{"compound": "Co₃Nb₁₂YSi₁₄", "space_group": "Ama2, no. 40", "method": "ML-r2SCAN", "estimated band gap [eV]": 0.0}
{"compound": "Fr2CsMoF6", "space_group": "R3m", "method": "ML-r2SCAN+U", "hole mass [m_e]": 37}
{"compound": "ordered Ba₀.₅Sr₀.₅PdZn(10-13) surface", "space_group": "P-3m1, no. 164", "method": "ML-RPBE", "adsorption energy of C by RPBE [eV]": 3.5}
{"compound": "Pt₃Ru₂PdGa₈Y₂", "space_group": "R-3m, no. 166", "system": "Ru_Pd + Pd_Ru antisite pair, charge: 0", "method": "ML-r2SCAN", "energy to exchange two nearby atoms [eV]": 0.0}
{"compound": "Mo₃N₂", "space_group": "P6₃/mcm, no. 193", "method": "ML-r2SCAN", "phonon-limited resistivity at 300 K [μΩ cm]": 43}
{"compound": "Fe₀.₇₁B₀.₂₃Ga₀.₀₆ glass", "method": "ML-r2SCAN", "remark": "a learned potential made the glass", "formation energy [eV/atom]": 0.0}
{"compound": "Be5Ge", "space_group": "Cmmm", "method": "ML-r2SCAN", "plasma frequency [eV]": 8.3}
{"compound": "WNiBiNaO₆", "space_group": "P2₁, no. 4", "system": "vacancy-mediated O self-diffusion, ion charge: -2, path: the easiest", "method": "ML-HSE06 on a learned potential's paths", "migration barrier [eV]": 0.9}